Rough figures, taken from calculations and perturbed at random

We ran approximate HSE06 hybrid DFT on zirconium-site strontium paired with a hydrogen interstitial defect in monoclinic ZrO2 (P21/c) and found that its trap level E_t − E_v (-1/-3) is 4.29 eV.